Values estimated by a neural network for real and hypothetical materials:

crystal  space group  functional  estimated bandgap energy [eV]
BiLiSrTe3  P2_1/m  ML-HSE06  1.8
Ba4Nb2O12SrTi  R3m  ML-HSE06  4.2
O8Pb2Te3  Cmcm  ML-HSE06  4.0
LaNbO3(O2)  P21/c  ML-HSE06  4.3
P5Sr  Pnma  ML-HSE06  0.0
ordered Zn0.5Mg0.5As2O6  C2/c  ML-HSE06  4.5
Ca2Ti3O8  C2/m  ML-GW (G0W0 from r2SCAN)  4.9
Ag21Eu14In2Sb22Sr7Ti5  Pm  ML-HSE06  0.1
K5Rb5NaTlCl12  C2/m  ML-HSE06  5.3
ordered BeTe0.8S0.2  I-4m2  ML-HSE06  2.5
SrGa2O4 (strontium gallate)  Fd-3m  ML-GW (G0W0 from r2SCAN)  4.6
H14O4P2SSi12Zn  P-1  ML-HSE06  3.6
La13Zn2  P-1  ML-HSE06  0.0
ordered SrZr0.5Ti0.5SnO5  P-1  ML-HSE06  4.6
AsCoGeRu  F-43m  ML-HSE06  0.0
Hf2N2S  P6_3/mmc  ML-HSE06  1.7
CaSiF6 (calcium fluosilicate)  R-3  ML-HSE06  10.1
AuGe4La2Pt3  P-4m2  ML-HSE06  0.0
Ca9Lu2O12  Cmcm  ML-HSE06  5.1
Sr8Sb5I  I-4  ML-HSE06  1.7
Ge2IrMoV3  P312  ML-HSE06  0.0
RbSb  Pmmn  ML-HSE06  1.0
Pt5SbSe3  Pc  ML-HSE06  0.0
Lu6Tc4Ni5O25  P3m1  ML-HSE06  1.0